Calculated results with some random noise added

[approximate HSE] α-quartz silicon dioxide, complex of P substituting for Si and C substituting for Si (remark: the host may rearrange around C_Si–P_Si(-1)): (+/-) level relative to the valence band maximum = 5.66 eV